Properties predicted by machine learning (not simulated directly)

We ran ML-r2SCANh on Sr4Nb2O9 in P-3c1 and found that its electronic permittivity is 3.53.
When CsGeH3 in R3m is calculated with ML-DFT-r2SCAN, the electronic permittivity by r2SCAN is 3.77.
When Cs3Rb3SiH3I5 in P4_32_12 is calculated with ML-HSEsol, the electronic permittivity is 2.96.
We ran ML-DFT-r2SCAN on Pt31GeS32 in Amm2 and found that its electronic permittivity is 13.0.
We ran ML-r2SCAN and r2SCAN+rVV10 on CsYGeS4 in P2_12_12_1 and found that its electronic permittivity is 4.40.
We ran ML-r2SCAN and r2SCAN+rVV10 on Al2Te5 in C2/m and found that its electronic permittivity is 10.4.
When PbGdZrNbO7 in P4_1 is calculated with ML-r2SCANh, the electronic permittivity is 4.99.
We ran ML-DFT-HSE06 on CaZn4S5 in P3m1 and found that its electronic permittivity is 4.88.
When CsMn2FeSn3O11 in R3m is calculated with ML-DFT-HSE06, the electronic permittivity is 4.02.
When ZnNiMn3O8 in R-3m is calculated with ML-DFT-HSE06, the electronic permittivity is 5.44.
We ran ML-DFT-HSE06 on CuMgCoF6 in C2/c and found that its electronic permittivity is 2.29.
When SrC2 in I4/mcm is calculated with ML-DFT-r2SCAN, the electronic permittivity by r2SCAN is 3.71.
We ran ML-DFT-HSE06 on SrMn2O3 in Cmc2_1 and found that its electronic permittivity is 3.67.
We ran ML-DFT-HSE06 on ordered ZnSn0.5Si0.5N2 in Pmn2_1 and found that its electronic permittivity is 5.28.
We ran ML-DFT-r2SCAN on Mg3BeS4 in P-43m and found that its electronic permittivity by r2SCAN is 4.04.
When K2TiVIn2Cl9 in P6_3/mmc is calculated with ML-DFT-HSE06, the electronic permittivity is 3.39.